The numbers that follow are not calculations or measurements: all are machine-learned estimates of what the specified method would give. Some random noise has been added.

Method: ML-estimated r2SCAN+rVV10; property: relaxed work of adhesion; structure: Pt(111)/PtCoO2(01-12) (delafossite structure) with 2.9e14 atoms/cm² of Ti between film and substrate (remark: this method has passed no lab check, and failed one on pairs that react); value: 2.84 J/m2.
With exchange and correlation described by ML-estimated r2SCAN, the interface segregation energy (referenced to the dopant inside the semiconductor, negative if the best interface site attracts it) for a single S atom replacing Ge at the interface of Ge(111) with an overlayer of TaGe2 (CrSi2 type) (remark: an idealized interface) is -2.9 eV.
Within the ML-estimated HSE06 approximation, the neutral-pair binding energy (positive when the pair is more stable than its separate neutral parts) for the first-neighbour pair formed by Sr occupying one Ga site and Ba occupying one Ga site in GaSb takes the value 0.9 eV.
The ML-estimated r2SCAN+rVV10 prediction for the work of separation (relaxed separated slabs minus the joined interface, per unit area, with the impurity on its preferred side) of Hf-ended orthorhombic perovskite-type SrHfO3(010) coated with Pt(001), with Cr at a coverage of 1/4 ML at the boundary (remark: this method failed a lab check: a work of adhesion's change between two substrates) is 2.4 J/m2.
Using ML-estimated r2SCAN, we find that the interface segregation energy (referenced to the dopant inside the semiconductor, negative if the best interface site attracts it) for the Zn-on-Si substitution at the Ti (hcp)/Si(110) interface (remark: an idealized interface) is -1.89 eV.
Turning to the nearest-neighbour configuration of one C atom in an interstitial position and Ca at a site normally held by Ge in SiGe, ordered as zinc blende (the real alloy is random), the ML-estimated HSE06 binding energy (separated minus paired, all defects neutral) amounts to 1.83 eV.
Our ML-estimated HSE06 estimate of the defect binding energy (pair and separate parts all uncharged, positive means bound) for SiGe, ordered as zinc blende (the real alloy is random) with Ru at an interstitial site sitting right next to Li on the Si sublattice is 2.48 eV.
In this work, the interfacial dopant segregation energy for the Ga-on-Si substitution placed at the Er5Si3 (Mn5Si3 type)-on-Si(001) interface (remark: an idealized interface) at the ML-estimated r2SCAN level is -0.7 eV.
Estimated dopant segregation energy (best interface site relative to the semiconductor interior, negative if the interface is preferred) for a single Fe interstitial placed at the PdCu-on-Ge(001) interface (remark: an idealized interface) (ML-estimated r2SCAN): -2.78 eV.
The predicted association energy (energy released on pairing, with all species neutral) for the 1NN complex of an extra Ag atom on the monolayer with one C atom adsorbed on the sheet in monolayer MoS2, using ML-estimated HSE06, is 2.13 eV.
Within the ML-estimated r2SCAN approximation, the best-site segregation energy for a single S atom replacing Si at the interface that Si(111) forms with LaOs2 (remark: an idealized interface) takes the value -2.6 eV.
For a system consisting of a single Cl interstitial in the first coordination shell of H on the P sublattice in zinc-blende GaP (remark: all defects neutral), the ML-estimated HSE06 pairwise binding energy is about 3.5 eV.
For O at an interstitial site at the interface between PdSi (MnP type) and Si(110) (remark: an idealized interface), the ML-estimated r2SCAN best-site segregation energy is -0.1 eV.
The ML-estimated r2SCAN number for the best-site segregation energy (interface minus semiconductor interior) of an interstitial Mo atom at the junction of Ru and Ge(110) (remark: an idealized interface) is -4.0 eV.
When a complex of Sb at a site normally held by Ge and an interstitial N atom at nearest-neighbour separation in SiGe is treated with ML-estimated HSE06, the complex binding energy (sum of the two neutral formation energies minus that of the neutral pair) is 1.2 eV.
ML-estimated HSE06 | a vacancy left by a missing Y atom in Y2O3 after capturing one C atom in an interstitial position | association energy (energy released on pairing, with all species neutral) | about 6.86 eV
For the defect binding energy (pair and separate parts all uncharged, positive means bound) for the C_i defect next to the W_In substitutional defect in InP, the ML-estimated HSE06 value is 2.97 eV.
For the Tl(0001)-on-B-ended aluminium diboride-type TaB2(0001) interface carrying 5.4 N atoms per square nanometre (remark: not checked against measurements), the relaxed work of separation (cost per unit area of detaching the film, with the impurity on the more favourable face) expected from ML-estimated r2SCAN is about 0.8 J/m².
